Estimates, from a fitted model

For each compound: ML-estimated bulk modulus B [GPa]; ML-estimated formation enthalpy [eV per atom]; ML-estimated volume per atom [Å³]; ML-estimated nanoindentation hardness [GPa]; ML-estimated Debye temperature [kelvin]
As1 Eu1 Ir1: 91 -0.96 21.5 4.1 214
Ge1 O3 Y1: 135 -2.94 13.94 9 454
Dy2 Se7 Sn2: 51 -1.17 25.5 2.3 207
Bi1 Co1 (P6₃/mmc): 109 0.10 18.53 3.9 250
I1 O1 Sc1: 39.8 -2.81 22.6 3.6 247
S1 Sn1 Ti2: 119 -0.99 17.35 2.9 351
La2 O10 Te2 W1 (C2/c): 79 -2.42 14.64 4.2 299
Ti₀.₉₅Ru₀.₀₅O₂: 212 -3.18 10.70 8 707
Co₀.₇Ni₂.₃V₂O₈: 133 -1.91 10.92 7.4 516
Br3 Co1 O9: 24.8 -0.18 14.96 2.3 251
Al₀.₃₃Zr₀.₆₇F₃.₄: 78 -3.97 13.24 6.0 470
Au3 Eu1 In3 Yb1: 72 -0.64 23.0 2.7 164
LaFe4Se12: 61 -0.58 20.9 3.2 292
Zn₁.₉₂Ti₀.₉₉₈₄Sn₀.₀₄₁₆O₄: 162 -2.45 10.86 8.0 508
Ba5 O14 V3: 68 -3.04 15.89 4.1 327
Fe2 La1 N4 V1: 143 -0.86 12.53 7.7 461